Sr2MoO4 (Fd-3m) by ML-G0W0 with spin-orbit coupling -> estimated band gap 2.54 eV
LiI (100)/Cu2ZnSiTe4 (001) stack by ML-r²SCAN+rVV10 with HSE06 band edges -> valence offset (film less substrate) -1.97 eV